# Predictions of a model fitted to DFT (not calculations)

* orthorhombic iron tantalum oxide FeTa7O19 (Pca2_1): ML-DFT (r2SCAN) (remark: without LO-TO splitting) maximum zone-center phonon frequency (no LO-TO splitting) 974 1/cm
* Ag2MnIr2S6 (C2/m): ML-DFT (r2SCAN) (remark: without LO-TO splitting) maximum zone-center phonon frequency (no LO-TO splitting) 381 1/cm